Ba3MoO6 (R-3), Nb on Mo's site
functional: an ML model of the study of a defect (r2SCAN, against HSE06's band edges)
remark: further charges may be stable
mid-gap defect formation energy in the most favourable chemical-potential limit: 0.72 eV

Cd2Si2As3P (C2), interstitial Cu, in the growth that favours it most
functional: ML-r2SCAN with HSE06 band edges
remark: further charges may be stable
ΔH<sub>f</sub> (E<sub>F</sub> = E<sub>VBM</sub> + E<sub>g</sub>/2): 1.37 eV

Bi<sub>14</sub>O<sub>20</sub>(SO<sub>4</sub>) (Cm, No. 8), Ca substituting for Bi
functional: an ML model of the study of a defect (r2SCAN, against HSE06's band edges)
remark: further charges may be stable
mid-gap defect formation energy in the most favourable chemical-potential limit: 0.28 eV

ruthenium tetraphosphide (P-1, No. 2), As substituting for P, growth conditions giving the lowest defect formation energy
functional: ML-r2SCAN with HSE06 band edges
remark: further charges may be stable
ΔH<sub>f</sub> (E<sub>F</sub> = E<sub>VBM</sub> + E<sub>g</sub>/2): 0.20 eV